# ML estimates for materials that may not exist (not calculations)

| compound | space group | case | method | remark | result |
|---|---|---|---|---|---|
| melt-quenched amorphous Sb0.46Nb0.32S0.22 | - | - | ML-r2SCAN with HSE06's shift | a learned potential made the glass; this method failed a lab check | estimated Tauc gap 1.4 eV |
| ZrTi7O16 (zirconium titanium oxide) | C2/m, no. 12 | (53-3) surface, from the bulk band edges | ML-r²SCAN | - | ionization energy 7.4 eV |
| V3Pd/amorphous SiO2 gate stack | - | - | ML-r²SCAN | a learned potential made the glass; this method failed a lab check | effective work function 4.2 eV |
| melt-quenched amorphous silicon yttrium oxynitride (Si0.81Y0.19O1.339N0.378) | - | - | ML-HSE | a learned potential made the glass | estimated gap with tail states 4.8 eV |
| amorphous Sb28Se72 | - | - | ML-r2SCAN+rVV10 | a learned potential made the glass | density 5.0 g/cm³ |
| Mn6Cu5Si12Ni9Sn8 | R3, no. 146 | - | ML-r²SCAN | - | bulk modulus 121 GPa |
| BaZnOS(010) grown on InTaO4(010) | - | - | ML-r2SCAN+rVV10 | this method failed a lab check | work of separation 0.8 J/m² |
| C16H14O7(010) surface | P-1, no. 2 | from the bulk band edges | ML-HSE | - | ionization energy 6.0 eV |
| Ti3Al7Te2 (titanium aluminum telluride) | Immm, no. 71 | - | ML-GGA-PBEsol | - | shear modulus 53 GPa |
| melt-quenched amorphous Si0.58Al0.22Ge0.2O1.89 | - | - | ML-r2SCAN+rVV10 | a learned potential made the glass | density 2.6 g/cm³ |
| TbScO3 (terbium scandium oxide) | P63cm, no. 185 | - | ML-r2SCANh | 4f levels left out | estimated band gap 4.6 eV |
| Zn5SSe4 | R3m, no. 160 | - | ML-r²SCAN | without LO-TO splitting | top optical phonon 307 cm-1 |
| rhombohedral Al2O3(01-12) grown on NaCl(100) | - | - | ML-r2SCAN+rVV10 | this method failed a lab check | work of separation 0.6 J/m² |
| Sr2BNbO6 | C2/m, no. 12 | boron-on-strontium antisite (BSr) | ML-r2SCAN with HSE06 band edges | further charges may be stable | transition level above valence band (+1/0) 3.6 eV |
| Sb15As4AuC10 | P2/c, no. 13 | - | ML-HSE | - | estimated band gap 0.0 eV |
| crystalline Ti3Nb/amorphous Al2O3 gate stack, with 2 O/nm² at the interface | - | - | ML-r²SCAN | a learned potential made the glass; this method failed a lab check | effective work function 3.7 eV |
| Li8N2Se | I41md, no. 109 | magnesium dopant on a lithium site (MgLi) | ML-DD-RSH-CAM | further charges may be stable | transition level above valence band (+1/0) 3.4 eV |
| Hf2Te(001)/AlGaN2(100) [wurtzite (11-20)] | - | - | ML-r2SCAN+rVV10 with HSE06 band edges | this method failed a lab check | electron barrier 1.7 eV |
| 1L PtS2 on an Ag(110) electrode | - | - | ML-r2SCAN+rVV10 | - | unrelaxed work of separation 0.9 J/m² |
| Fe-Al-Ga compound Fe3Al2Ga4 | Cmcm, no. 63 | (001) surface | ML-r²SCAN | - | work function 4.4 eV |
| AlN(000-1) with a RhBi overlayer | - | - | ML-r²SCAN | - | interface energy 2.2 J/m² |
| Sc2Be9NbAuN10 | P2/c | (120) surface, from the bulk band edges | ML-r²SCAN | - | ionization energy 3.9 eV |
| Zr2NiH22C30N12Cl4 | P21/c | - | ML-r2SCAN+rVV10 | - | mean electron mass 7 m_e |
| TmRh4Sb2 (thulium rhodium antimonide) | Pnma, no. 62 | (410) surface | ML-RPBE | - | adsorption energy of OH by RPBE -0.6 eV |
| Ag3SbS4 | Pmn21 | La on Sb's site | an ML model of the study of a defect (r2SCAN, against HSE06's band edges) | further charges may be stable | defect's formation energy in mid-gap, under the growth that favours it 2.4 eV |
| GaN(000-1) with a VNi2 overlayer | - | - | ML-r²SCAN | - | interface energy 1.8 J/m² |
| IrF3(10-14)/YN(100), lattice match 2 | - | - | ML-r2SCAN+rVV10 with HSE06 band edges | - | valence offset (film less substrate) -0.5 eV |
| Mg3Zn3Hg6N8 (magnesium zinc mercury nitride) | Pnnm, no. 58 | - | ML-r2SCAN+rVV10 | - | estimated band gap 0.1 eV |
| melt-quenched amorphous Se0.88Ta0.12 | - | - | ML-r2SCAN+D3 | a learned potential made the glass | estimated gap without tail states 1.5 eV |
| GdAg2 | Fd-3m | neutral Ag vacancy, Ag-rich | ML-r²SCAN | - | defect formation energy 1.2 eV |
| Lu6Si10O29 | C2, no. 5 | - | an ML model of an optimally tuned hybrid | - | estimated band gap 8.1 eV |
| CuScS2 (copper scandium sulfide) | P63mc, no. 186 | - | ML-r²SCAN | - | bulk modulus 90 GPa |